These calculated values have been blurred a little, so none is exact

Crystal  Case  Functional  Remark  Pair binding energy at total charge -4 [eV]
alpha-Al2O3  C on Al's site next to Mg on Al's site  approximate HSE06  C_Al–Mg_Al(-4) has rearranged away from the named sites; the host may rearrange around C_Al–Mg_Al(-4); C_Al–Mg_Al(-4) may not be converged; the host may rearrange around C_Al(-3)  -0.86